ML estimates for known or invented materials (not calculations)

Task: estimate the ML-r2SCAN meta-GGA result for S in the Co matrix (T = 850 K).
Answer: free energy of grain boundary segregation -1.02 eV

Q: What does ML-r2SCAN meta-GGA give for Te/Pd site exchange in orthorhombic Dy6Sc3Te3Pd6Pb [Pmm2] (charge: 0)?
A: The formation energy of a pair of neighbouring anti-site defects is 1.22 eV.

Q: What does ML-r²SCAN with HSE06's shift give for Si–K–Ge–O glass (26.4 at.% Si, 6.6 at.% K, 3.7 at.% Ge and 63.4 at.% O) (remark: a learned potential made the glass; this method failed a lab check)?
A: The predicted Eg (Tauc) is 5.95 eV.

Q: What does ML-r²SCAN+rVV10 give for Zr–Al–Sn–O glass (18.5 at.% Zr, 13.9 at.% Al, 3.2 at.% Sn and 64.3 at.% O) (remark: a learned potential made the glass)?
A: The formation energy per atom is -3.33 eV atom⁻¹.

Task: estimate the ML-r2SCAN meta-GGA result for cubic K3Ca3Y2As3O18 [Ia-3d].
Answer: ε_elec from r2SCAN 3.03

Task: estimate the ML-r2SCAN meta-GGA result for a dilute Si solute in Pd [Fm-3m].
Answer: solution energy relative to the elemental solute -1.83 eV

Task: estimate the ML-HSE06 hybrid DFT result for rhombohedral Cs2BiI2F15 [R3].
Answer: high-frequency dielectric constant 2.29

Q: What does ML-r2SCAN meta-GGA give for hexagonal Ta2SnB2MoOs4 [P-6]?
A: The modulus of rigidity is 143 GPa.

Q: What does an ML model of a dielectric-dependent hybrid + SOC give for the junction between BaSnO3 and SrxPb1−xTiO3 (x = 0.5), (001) orientation, at the in-plane lattice constant of SrHfO3 (remark: this method failed a lab check)?
A: The VBM of BaSnO3 relative to Sr0.5Pb0.5TiO3 is -1.39 eV.

Q: What does ML-r²SCAN+rVV10 give for La2GeI2 [R-3m] (at 300 K)?
A: The κL (isotopically pure) is 3.5 W m-1 K-1.

Q: What does ML-r²SCAN with HSE06's shift give for YGeTeSe glass (atomic ratio Y:Ge:Te:Se = 18:38:19:25) (remark: a learned potential made the glass; this method failed a lab check)?
A: The predicted Eg (Tauc) is 0.98 eV.

Task: estimate the ML-r²SCAN and r²SCAN+rVV10 result for monoclinic ordered SnSe0.5S0.5 [P21/m].
Answer: static dielectric constant κ 29.6

Task: estimate the ML-r2SCAN meta-GGA result for the (0001) surface of Cu6AuAl [P-6m2].
Answer: E_vac − EF 4.87 eV

Task: estimate the ML-r2SCAN meta-GGA result for hexagonal LaYGe2As2Pt3Au [P-6m2].
Answer: predicted energy gap 0.00 eV

Q: What does an ML model of the study of adsorption in HSE06 (starting from r²SCAN's structures) give for the (101) face of orthorhombic Mg2MnRuAs2 [Ibam]?
A: The chlorine adsorption energy calculated with the HSE06 hybrid functional is -1.90 eV.

Q: What does ML-r²SCAN+rVV10 give for Si–Y–Ti–O glass (20 at.% Si, 10.5 at.% Y, 4.6 at.% Ti and 64.9 at.% O) (remark: a learned potential made the glass)?
A: The formation energy per atom is -3.28 eV atom⁻¹.

Q: What does ML-r2SCAN meta-GGA give for crystalline MoScC2 on amorphous HfO2 with 4.5 O/nm² between them (remark: a learned potential made the glass; this method failed a lab check)?
A: The effective workfunction Φ_eff is 3.79 eV.

Task: estimate the ML-HSE06 + SOC result for the junction between In0.375Ga0.625As0.8125P0.1875 and In0.375Al0.625As0.125P0.875, (001) orientation, at the in-plane lattice constant of In0.25Al0.75As (remark: this method failed a lab check).
Answer: VBM of In0.375Ga0.625As0.8125P0.1875 relative to In0.375Al0.625As0.125P0.875 0.56 eV

Q: What does ML-r2SCAN meta-GGA give for tetragonal Pd6SnTeS [I4mm]?
A: The E_form is -0.38 eV atom⁻¹.

Q: What does ML-r²SCAN+rVV10 give for the (111) face of tetragonal Cs2BaCl4 [I-42d]?
A: The ionization potential is 6.18 eV.

Task: estimate the ML-r²SCAN with HSE06 band edges result for sulfur on the fluorine site in trigonal potassium hexafluorosilicate [P-3m1] (in the growth that favours it most) (remark: further charges may be stable).
Answer: E_form (EF at midgap) 2.58 eV

Q: What does ML-r²SCAN+U give for monoclinic GaTc2Ge7BiO23 [C2]?
A: The modulus of rigidity is 38.4 GPa.

Task: estimate the ML-DD-RSH-CAM result for sulfur on the nitrogen site in cubic tungsten dinitride [Fd-3m] (remark: further charges may be stable).
Answer: (+/0) level relative to the valence band maximum 1.78 eV

Q: What does ML-r²SCAN+U give for the (100) face of orthorhombic GdVO3 (from the bulk band edges)?
A: The ionization potential is 4.17 eV.